## non-crystalline Ge–As–Sb (4 at.% Ge, 24 at.% As and 72 at.% Sb)
ML-r2SCAN+rVV10 results
remark: a learned potential made the glass
material density: 5.90 g/cm3

## MoRh₃ on top of CdS(101̄0)
ML-r2SCAN results
areal energy density of the interface: 1.13 J/m2

## non-crystalline AlTaLaSiOx (Al:Ta:La:Si = 48:25:19:8)
an ML model of a learned potential results
mass density ρ_m: 5.17 g/cm3

## Hf₃Te₂(001) [I4/mmm] on top of YTaO₄(111̄) [P2/c]
ML-r2SCAN+rVV10 with HSE06 band edges results
remark: this method failed a lab check
n-type barrier height: 2.03 eV